formula & space group & functional & average sound velocity [km/s] \\
\hline
orthorhombic Ga₅RuCu₄ & Amm2 & ML-r²SCAN & 2.85 \\
tetragonal GaPt & P4/mmm & ML-r²SCAN & 2.08 \\
monoclinic Pt₄Y₄Sb & C2/m & ML-r²SCAN & 2.03 \\
rhombohedral Au₄Pt₈Pd₆Mo & R3m & ML-r²SCAN & 2.00 \\
hexagonal RuN & P6₃/mmc & ML-r²SCAN & 4.68 \\
triclinic CdCu₂SiSe₂S₂ & P1 & ML-r²SCAN & 2.68 \\
hexagonal SnNi₂Te & P6̄m2 & ML-r²SCAN & 2.79 \\
hexagonal Na₃As & P6₃/mmc & ML-r2SCAN+rVV10 & 2.89 \\
triclinic C₇H₂₀ClO₂VGe₂ & P1̄ & ML-r2SCAN+rVV10 & 1.98 \\
triclinic Sn₄BiNd₃O₁₄ & P1̄ & ML-r²SCAN & 3.73 \\
tetragonal AgMg₃La₄ & P4/mmm & ML-r²SCAN & 2.15 \\
tetragonal SbInSe₂ & P4₂/m & ML-r2SCAN+rVV10 & 1.36 \\
tetragonal Pd₄LaCaSi₄ & P4/mmm & ML-r²SCAN & 3.15 \\
orthorhombic Ru₃Pd₃Al₂Nb₁₈Y₁₀ & Cmmm & ML-r²SCAN & 2.71 \\
monoclinic Nd₃Ba₂Te₆ & C2/m & ML-r2SCAN+rVV10 & 2.13 \\
WAlCo6 & P-6m2 & ML-r²SCAN & 3.36 \\
tetragonal Pd₃Os₂IrZn₁₂Mg₁₅ & P4/mmm & ML-r²SCAN & 2.84 \\
monoclinic Cu₆Ga₁₁Y₃Ca₃ & C2/m & ML-r²SCAN & 3.20 \\
monoclinic Ni₇Ge₃Au₅ & P2/m & ML-r²SCAN & 1.86 \\
trigonal Au₄Rh₂Pd₆Sc₃Mg₃ & P3m1 & ML-r²SCAN & 2.32 \\
orthorhombic AlTb₃Se₆ & Cmc2₁ & ML-r²SCAN & 2.39 \\
tetragonal In₂ZnSiP₄ & I4̄2m & ML-r2SCAN+rVV10 & 3.56 \\
monoclinic Ru₂SeS₃ & P2₁ & ML-r²SCAN & 4.64 \\
monoclinic CuBiKBr₆ & C2 & ML-r2SCAN+rVV10 & 1.32 \\
SrLaAgGe & F-43m & ML-r²SCAN & 2.31 \\
cubic Ti₄AgCoSe₈ & F4̄3m & ML-r²SCAN & 2.32 \\
orthorhombic Lu₂SrO₄ & Pnma & ML-r²SCAN & 3.37 \\
La6CoGa2 & P-62m & ML-r²SCAN & 1.65 \\
trigonal Pd₇Co₃Mn₂ & P3̄m1 & ML-r²SCAN & 2.79 \\
orthorhombic AlMnLa₃S₇ & Immm & ML-r²SCAN & 2.98 \\
CaCuGa & P213 & ML-r²SCAN & 2.25 \\
SiAgGeP7Au8 & R-3m & ML-r²SCAN & 1.92 \\